Pb(111) deposited on C-ended tungsten carbide-type WC(0001)
functional: ML-r2SCAN+rVV10
remark: this method failed a lab check
work of separation: 2.27 J/m²

tetragonal Ti9Nb3Cr8Pd4 (space group P4/mmm)
functional: ML-DFT (r2SCAN)
predicted band gap: 0.00 eV

tetragonal NbAs(101) on top of rhombohedral KYS2(10-14), fit 2
functional: ML-r2SCAN+rVV10 with HSE06 band edges
remark: this method failed a lab check
electron barrier: 0.82 eV

tetragonal Ir3In (space group I4/mmm)
functional: ML-DFT (r2SCAN)
phonon-limited resistivity at 300 K: 33.5 μΩ cm

Na2LiIn6Ge4Sb8 (space group I-43m), (110) surface
functional: ML-DFT (r2SCAN)
surface energy: 0.45 J/m2

largely disordered Co3Ir on a HfO2 substrate
functional: ML-DFT (r2SCAN)
remark: a learned potential made the glass
unrelaxed work of separation: 2.03 J/m²

In0.0625Al0.5Ga0.4375N/GaN on Al0.1875Ga0.8125N(0001)
functional: ML-HSE06+SOC
remark: this method failed a lab check
electron barrier from the first layer into the second: -0.37 eV

α-Li2O(111) on top of tetragonal TeO2(101)
functional: ML-r2SCAN+rVV10
remark: this method failed a lab check
work of separation: 0.76 J/m²